# Learned estimates of DFT results for possibly hypothetical materials (not first-principles results)

BaPtBi (space group C2/m) by ML-r²SCAN+rVV10 -> absorptive part ε$_{2}$ of the interband dielectric function averaged from 800 to 2500 nm 15.0
La$_{4}$Te$_{2}$S$_{3}$ (space group Cmce) by ML-r²SCAN+rVV10 -> absorptive part ε$_{2}$ of the interband dielectric function averaged from 800 to 2500 nm 13.1
In$_{2}$CrSn$_{3}$C$_{2}$ (space group P3m1) by ML-r2SCAN -> absorptive part ε$_{2}$ of the interband dielectric function averaged from 800 to 2500 nm 41.7
ordered Ca$_{2}$As$_{1.5}$P$_{1.5}$Au (space group I4/mmm) by ML-r2SCAN -> absorptive part ε$_{2}$ of the interband dielectric function averaged from 800 to 2500 nm 7.9
GeNb$_{2}$F (space group Cmcm) by ML-r2SCAN -> absorptive part ε$_{2}$ of the interband dielectric function averaged from 800 to 2500 nm 26.2
Zn$_{5}$Ni$_{8}$Hf$_{3}$ (space group Pm$\bar{3}$m) by ML-r2SCAN -> absorptive part ε$_{2}$ of the interband dielectric function averaged from 800 to 2500 nm 31.4
TaMgSi$_{2}$As$_{2}$ (space group P4mm) by ML-r2SCAN -> absorptive part ε$_{2}$ of the interband dielectric function averaged from 800 to 2500 nm 14.3
Pd$_{4}$HfMg$_{3}$ (space group P4/mmm) by ML-r2SCAN -> absorptive part ε$_{2}$ of the interband dielectric function averaged from 800 to 2500 nm 32.7
HoRuSi (space group Pnma) by ML-r2SCAN -> absorptive part ε$_{2}$ of the interband dielectric function averaged from 800 to 2500 nm 26.5
Zr8Cu3V (space group P4/mmm) by ML-r2SCAN -> absorptive part ε$_{2}$ of the interband dielectric function averaged from 800 to 2500 nm 46.5
In$_{2}$ZrSc (space group Cmmm) by ML-r2SCAN -> absorptive part ε$_{2}$ of the interband dielectric function averaged from 800 to 2500 nm 24.5
ZnSc$_{4}$AsSe$_{2}$ (space group P2/m) by ML-r2SCAN -> absorptive part ε$_{2}$ of the interband dielectric function averaged from 800 to 2500 nm 22.1
HfMgZrGe$_{2}$Pd (space group P$\bar{3}$m1) by ML-r2SCAN -> absorptive part ε$_{2}$ of the interband dielectric function averaged from 800 to 2500 nm 28.5
Ta3Nb2W (space group Imma) by ML-r2SCAN -> absorptive part ε$_{2}$ of the interband dielectric function averaged from 800 to 2500 nm 18.0
Ir$_{5}$Co$_{5}$Ga$_{2}$V$_{2}$ (space group Pm) by ML-r2SCAN -> absorptive part ε$_{2}$ of the interband dielectric function averaged from 800 to 2500 nm 45.6
Au$_{4}$Pd$_{2}$Y (space group I4/mmm) by ML-r2SCAN -> absorptive part ε$_{2}$ of the interband dielectric function averaged from 800 to 2500 nm 40.7
YRhSr (space group C2/m) by ML-r2SCAN -> absorptive part ε$_{2}$ of the interband dielectric function averaged from 800 to 2500 nm 26.8
Au$_{7}$RhAg$_{8}$Mg$_{16}$ (space group Amm2) by ML-r2SCAN -> absorptive part ε$_{2}$ of the interband dielectric function averaged from 800 to 2500 nm 50.9
ZnNi$_{6}$Sc (space group P4/mmm) by ML-r2SCAN -> absorptive part ε$_{2}$ of the interband dielectric function averaged from 800 to 2500 nm 47.5
Au$_{2}$AgTiP$_{5}$ (space group Pmmm) by ML-r2SCAN -> absorptive part ε$_{2}$ of the interband dielectric function averaged from 800 to 2500 nm 15.5
Ga$_{2}$TiSr$_{3}$Si$_{6}$ (space group C2/m) by ML-r2SCAN -> absorptive part ε$_{2}$ of the interband dielectric function averaged from 800 to 2500 nm 23.2
Zr$_{2}$ScY$_{2}$Se$_{6}$ (space group P$\bar{3}$1m) by ML-r2SCAN -> absorptive part ε$_{2}$ of the interband dielectric function averaged from 800 to 2500 nm 17.6
Ir$_{2}$Os$_{2}$Sm (space group Fddd) by ML-r2SCAN -> absorptive part ε$_{2}$ of the interband dielectric function averaged from 800 to 2500 nm 50.1
Cd$_{4}$Sb$_{2}$Si (space group Fd$\bar{3}$m) by ML-r2SCAN -> absorptive part ε$_{2}$ of the interband dielectric function averaged from 800 to 2500 nm 15.1